Machine-learning estimates, not calculations

compound	space group	case	method	result
2H-MoS2	-	interstitial Cl next to interstitial N	ML-estimated HSE06	binding energy (positive if they attract) (Fermi level at mid-gap) 1.42 eV
α-Al2O3	-	Na_i defect directly beside I occupying one O site	ML-estimated HSE06	binding energy (positive if they attract) (I_O(-1) + Na_i(+1) → I_O–Na_i(0)) 1.21 eV
polar orthorhombic HfO2	-	N_O-Co_i pair	ML-predicted HSE06	complex binding energy for total charge +1 0.91 eV
HfZrO4	Pc	extra, interstitial Li atom paired with interstitial Zr, an ordered alloy	surrogate HSE06	complex binding energy for total charge -3 0.55 eV
A-type La2O3	-	nearest-neighbor pair of substitutional Sn on the La sublattice and Li in place of one La atom	estimated HSE06	binding energy for E_F pinned at mid-gap 0.51 eV
wurtzite GaN	-	vacancy on the N sublattice immediately neighbouring F at an interstitial site	surrogate HSE06	binding energy (attraction positive) for v_N(+1) + F_i(+1) → v_N–F_i(+2) 2.65 eV
zinc-blende SiGe	-	vacancy of Ge next to interstitial Na, an ordered alloy	ML-predicted HSE06	fixed-charge binding energy for v_Ge(-2) + Na_i(+1) → v_Ge–Na_i(-1) 1.49 eV
β-Ga2O3	-	Cu interstitial as a nearest neighbour of Sr at a site normally held by Ga	estimated HSE06	defect-pair binding energy for Sr_Ga(-1) + Cu_i(+2) → Sr_Ga–Cu_i(+1) 0.98 eV